Estimates only: a machine-learned model predicted what each named method would give, and no value below is a calculation or measurement. Some random noise has been added.

We consider an overlayer of Tl(0001) on TaN-ended ε-Fe2N-type Ta2N(11-21) with N at 1/2 monolayer coverage at the buried interface (remark: not checked against measurements), for which the ML-estimated r2SCAN relaxed interfacial work of separation is 0.2 J/m².
The ML-estimated r2SCAN prediction for the segregation energy per atom (most stable interface position minus a position inside the semiconductor) of the ZrGe2/Si(001) heterointerface hosting a single Li interstitial (remark: an idealized interface) is -0.6 eV.
Going by ML-estimated r2SCAN, the segregation energy (best interface site versus semiconductor bulk, negative values favour pile-up) for one Ga atom in place of a host Si atom at the amorphous HfTiO4/Si(001) interface (remark: an idealized interface; a learned potential made the glass) should be -0.11 eV.
ML-estimated r2SCAN predicts the interface segregation energy (lowest-energy interface site minus semiconductor bulk site) for the W_i defect at the plane of contact between Rh (fcc) and Si(111) (remark: an idealized interface) to be -2.8 eV.
